According to ML-r²SCAN, the (101) face of FeSe₂ (iron selenide) (#58) (from the bulk band edges) has a valence band maximum below the vacuum level of 4.91 eV.